ML-r2SCAN+rVV10 with HSE06 band edges predicts that a Se monovacancy in Mg2TeSe in I-42d (in the growth that favours it most) (remark: further charges may be stable) has a formation energy with the Fermi level at midgap of 1.5 eV.
ML-r2SCAN with HSE06 band edges predicts that a Ho substitutional on Lu in HfLu2O5 in Pnma (in the growth that favours it most) (remark: further charges may be stable) has a formation energy with the Fermi level at midgap of 0.1 eV.
ML-r2SCAN with HSE06 band edges predicts that a Sr monovacancy in SnSr2 in Pnma (in the growth that favours it most) (remark: further charges may be stable) has a formation energy with the Fermi level at midgap of 1.3 eV.
ML-r2SCAN with HSE06 band edges gives F vacancy in SrCaZn2B2O6F2 in P1 (in the growth that favours it most) (remark: further charges may be stable) a formation energy with the Fermi level at midgap of 0.3 eV.
an ML model of the study of a defect (r2SCAN, against HSE06's band edges) predicts that an O substitutional on Se in SeS in R3m (remark: further charges may be stable) has a defect formation energy for a midgap Fermi level, minimized over the allowed atomic chemical potentials of 1.0 eV.
an ML model of the study of a defect (r2SCAN+rVV10, against HSE06's band edges, with one trapped carrier's self-interaction removed) gives a Cs substitutional on Hg in Zn3HgS4 in Pmn21 (remark: further charges may be stable) a defect formation energy for a midgap Fermi level, minimized over the allowed atomic chemical potentials of 2.5 eV.
ML-r2SCAN with HSE06 band edges gives a Pb substitutional on Tl in Tl2S3 in Fddd (in the growth that favours it most) (remark: further charges may be stable) a formation energy with the Fermi level at midgap of 0.0 eV.
ML-r2SCAN+rVV10 with HSE06 band edges gives a Li substitutional on Zn in Zn4CdTe4Se in Imm2 (in the growth that favours it most) (remark: further charges may be stable) a formation energy with the Fermi level at midgap of -0.1 eV.
an ML model of the study of a defect (r2SCAN+rVV10, against HSE06's band edges) predicts that a Li substitutional on Mg in Hg2MgS3 in Imm2 (remark: further charges may be stable) has a defect formation energy for a midgap Fermi level, minimized over the allowed atomic chemical potentials of 0.3 eV.
an ML model of the study of a defect (r2SCAN+rVV10, against HSE06's band edges) gives a Te substitutional on Bi in BiBa3Sb in P21/c (remark: further charges may be stable) a defect formation energy for a midgap Fermi level, minimized over the allowed atomic chemical potentials of 0.2 eV.
ML-r2SCAN+rVV10 with HSE06 band edges predicts that a Se monovacancy in YHgAsSe in R3m (in the growth that favours it most) (remark: further charges may be stable) has a formation energy with the Fermi level at midgap of 1.7 eV.
ML-r2SCAN with HSE06 band edges predicts that N on O's site in Sr2Sb2O7 in Imma (in the growth that favours it most) (remark: further charges may be stable) has a formation energy with the Fermi level at midgap of 3.3 eV.